# Values estimated by a neural network for real and hypothetical materials (not calculations)

According to ML-DFT (r2SCAN), Y3Sc6Cu8Au5 (P4mm) has an interband ε2 (1.25 eV) of 19.2.